{"formula": "K2 O4 Rb2 Zr1", "sg": "C2/c", "xc": "ML-r2SCAN", "predicted band-gap energy [eV]": 3.24}
{"formula": "amorphous Al0.63Si0.24Ta0.13O1.75", "xc": "ML-r2SCAN", "remark": "a learned potential made the glass", "static relative permittivity": 8.0}
{"formula": "TiSi/GaSb(100) metal-semiconductor junction", "xc": "ML-r2SCAN", "energy per unit interface area [J m-2]": 1.15}
{"formula": "P-3m1 MgCl2(0001) on P42/mnm FeGa3(001)", "xc": "ML-r2SCAN+rVV10 with HSE06 band edges", "valence band step from the substrate to the film [eV]": -4.69}
{"formula": "Ca9 N8 Sr3", "sg": "R-3", "xc": "ML-r2SCAN+rVV10", "hole mass [m0]": 4.1}
{"formula": "AlGaSb3P3O12F12", "sg": "R-3c", "xc": "ML-HSE06", "predicted band-gap energy [eV]": 5.23}
{"formula": "O4 Sc1 V1", "sg": "Cmcm", "case": "Cd-for-Sc substitution (Cd_Sc)", "xc": "ML-DD-RSH-CAM", "remark": "further charges may be stable", "ε(-1/0) − Ev [eV]": 1.85}
{"formula": "Ir", "sg": "Fm-3m", "case": "dilute Mo solute", "xc": "ML-r2SCAN", "solution energy E_sol (elemental solute reference) [eV]": -1.18}
{"formula": "Ni2 Y1", "sg": "P6/mmm", "xc": "ML-r2SCAN", "bulk modulus [GPa]": 114}
{"formula": "Br1 Sb1 Se1", "sg": "R3m", "xc": "ML-r2SCAN+rVV10", "G [GPa]": 12.7}
{"formula": "Co3 Fe2", "sg": "I4/mmm", "case": "(001) surface", "xc": "ML-r2SCAN", "work function φ [eV]": 3.96}
{"formula": "C6H4RbNO3", "sg": "P21/c", "case": "N vacancy", "xc": "ML-HSE06", "remark": "further charges may be stable", "ε(0/+1) − Ev [eV]": 1.26}
{"formula": "junction between ZnSTe (68.75% Te) and In0.625Al0.25Ga0.125P, (110) orientation, at the in-plane lattice constant of GaAs", "xc": "ML-HSE06 with spin–orbit coupling", "remark": "this method failed a lab check", "conduction band step from the first layer to the second layer [eV]": -0.16}
{"formula": "Mo3 Zn1", "sg": "Pm-3n", "case": "(321) surface", "xc": "ML-r2SCAN", "surface energy σ [J m-2]": 2.95}
{"formula": "Be2 F6 Fr1 Li1", "sg": "Cmcm", "xc": "ML-r2SCAN+U and HSE06", "high-frequency dielectric constant ε∞": 1.96}
{"formula": "CaGdAlO4", "sg": "I4mm", "case": "(310) surface, from the bulk band edges", "xc": "ML-r2SCAN", "ionization energy [eV]": 5.29}
{"formula": "Rh3ZnTe4", "sg": "P-43m", "xc": "ML-r2SCAN", "bulk modulus [GPa]": 83}
{"formula": "Bi1 Ni2 Se4 Zr2", "sg": "P-3m1", "xc": "ML-HSE06", "predicted band-gap energy [eV]": 0.00}
{"formula": "Cu5 Ti1 Zn6", "sg": "Immm", "case": "(011) surface", "xc": "ML-r2SCAN+rVV10", "work function φ [eV]": 4.46}
{"formula": "amorphous AlSiCaOxNy (Al:Si:Ca = 38:37:25, O:N = 81:19)", "xc": "ML-r2SCAN+rVV10", "remark": "a learned potential made the glass", "elastic modulus [GPa]": 108}
{"formula": "Ag3Sn/N-terminated diamond(100) metal-semiconductor junction", "xc": "ML-r2SCAN", "energy per unit interface area [J m-2]": 3.88}
{"formula": "Fe1 Si1", "sg": "Pm-3m", "case": "neutral vacant Si site (Va_Si), Si-rich limit", "xc": "ML-r2SCAN", "formation energy E_f [eV]": 0.65}
{"formula": "Ga1 S5 Sr2 Y1", "sg": "Cmc2_1", "case": "neutral vacant Sr site (Va_Sr), Sr-rich limit", "xc": "ML-r2SCAN", "formation energy E_f [eV]": 7.51}
{"formula": "Sr2PbSnO6", "sg": "P21/c", "case": "(10-2) surface", "xc": "ML-r2SCAN", "ionization energy [eV]": 5.33}
{"formula": "amorphous Si0.44B0.43P0.13O1.85", "xc": "ML-r2SCAN with HSE06's shift", "remark": "a learned potential made the glass; this method failed a lab check", "predicted Tauc band gap [eV]": 7.96}
{"formula": "Ga1 Mg2 O6 Sb1", "sg": "P-1", "xc": "ML-HSE06", "high-frequency dielectric constant ε∞": 3.38}
{"formula": "As1 Ca1 O6 Sc2", "sg": "Fm-3m", "xc": "ML-HSE06", "predicted band-gap energy [eV]": 0.00}
{"formula": "CsAcTa2O7", "sg": "P-1", "xc": "ML-r2SCAN", "bulk modulus [GPa]": 64}
{"formula": "Cd10 In2 Se19 Tl4", "sg": "P2_1", "case": "(001) surface, from the bulk band edges", "xc": "ML-HSE06", "ionization energy [eV]": 6.04}
{"formula": "CoAl(110) (Pm-3m)/Ca4P2O(001) (I4/mmm)", "xc": "ML-r2SCAN+rVV10", "remark": "this method failed a lab check", "separation work [J m-2]": 1.29}
{"formula": "LaNi2O2C", "sg": "I4/mmm", "case": "(001) surface", "xc": "ML-r2SCAN", "work function φ [eV]": 3.36}
{"formula": "amorphous ZrSrOxNy (Zr:Sr = 81:19, O:N = 80:20)", "xc": "ML-r2SCAN+rVV10", "remark": "a learned potential made the glass", "material density [g cm⁻³]": 5.24}